Machine-learning estimates, not calculations

At the surrogate r2SCAN level, Pt_Si + V_Si complex [+2] in Si in Fd-3m (diamond-cubic) shows a migration enthalpy of 1.53 eV.
At the ML-predicted r2SCAN level, Sn migration by the vacancy mechanism in ZnTe in F-43m (zinc-blende, on Zn's site, paired with a vacancy of Zn, charge 0) shows a long-range migration barrier of 1.51 eV.
According to surrogate r2SCAN, Nb_i, q = +2 in ZnSe (zinc-blende) has a migration barrier of 1.4 eV.
According to ML-predicted HSE06, Te_O with a neighbouring V_O in charge state +2 in monoclinic HfO2 has a migration energy of 2.98 eV.
According to ML-estimated HSE06, interstitial Nb atoms carrying total charge +1 in 4H-SiC has a diffusion barrier of 2.91 eV.
According to ML-estimated r2SCAN, K(i) with charge +1 in SnO2 in P42/mnm (rutile) has a migration barrier of 0.38 eV.
According to ML-predicted HSE06, N migration by the interstitial mechanism in ZnO in P63mc (wurtzite, charge 0) has a migration enthalpy of 1.83 eV.
According to ML-predicted r2SCAN, W on interstitial sites, q = +6 in zinc-blende ZnS has a long-range migration barrier of 2.08 eV.
According to ML-predicted HSE06, interstitial Mn in charge state +1 in Si3N4 (β-phase) has a migration barrier of 0.19 eV.
At the surrogate r2SCAN level, vacancy-assisted Be on C sites (with V_C) in TiC in Fm-3m (rock-salt) shows a hopping barrier for long-range diffusion of 4.15 eV.
At the estimated r2SCAN level, vacancy-assisted Br on N sites (with V_N) in TiN in Fm-3m (rock-salt) shows a rate-limiting migration barrier of 3.51 eV.
At the ML-r2SCAN level, C-site Si with an adjacent C vacancy in TaC in Fm-3m (rock-salt) shows a rate-limiting migration barrier of 4.24 eV.
At the estimated r2SCAN level, the +1 state of Te_int in AlAs in F-43m (zinc-blende) shows a migration barrier of 1.19 eV.
According to surrogate HSE06, Au_i(+3) in CaF2 in Fm-3m (fluorite-type) has a migration barrier of 2.18 eV.
According to ML-estimated r2SCAN, the interstitial N atom [+3] in Al2O3 in C2/m (θ-phase) has a migration barrier of 1.74 eV.
At the ML-r2SCAN level, the 0 state of Mo_In–V_In pair in In2O3 in Ia-3 (bixbyite) shows a migration barrier of 3.08 eV.
According to estimated r2SCAN, titanium migration by the vacancy mechanism in Y2O3 in Ia-3 (bixbyite, on Y's site, paired with a vacancy of Y, charge -4) has a migration barrier of 2.49 eV.
At the estimated r2SCAN level, the +6 state of Mo atom at an interstitial site in ZrO2 (tetragonal) shows a hopping barrier for long-range diffusion of 2.88 eV.
According to estimated r2SCAN, Cu_Cd + V_Cd complex carrying total charge -2 in CdTe (zinc-blende) has a long-range migration barrier of 1.3 eV.
At the ML-estimated r2SCAN level, vacancy-mediated In_Ge (V_Ge partner) in charge state -5 in rutile GeO2 shows a kinetic barrier to long-range diffusion of 2.55 eV.
At the surrogate r2SCAN level, Li migration by the interstitial mechanism in WS2 in P63/mmc (bulk 2H, charge +1) shows a diffusion barrier of 0.61 eV.
According to surrogate r2SCAN, the +3 state of F_P + V_P complex in GaP in F-43m (zinc-blende) has a migration enthalpy of 2.44 eV.
According to ML-r2SCAN, interstitial Re diffusion in Sc2O3 in Ia-3 (bixbyite, charge +2) has a rate-limiting migration barrier of 2.38 eV.
At the ML-estimated HSE06 level, the Mo interstitial carrying total charge +1 in BAs in F-43m (zinc-blende) shows a migration barrier of 2.63 eV.
According to ML-r2SCAN, the B interstitial in Ir (fcc) has a kinetic barrier to long-range diffusion of 1.37 eV.
According to ML-predicted r2SCAN, Te(O) diffusing via V(O) with charge 0 in HfSiO4 in I41/amd (zircon-type) has a long-range migration barrier of 4.23 eV.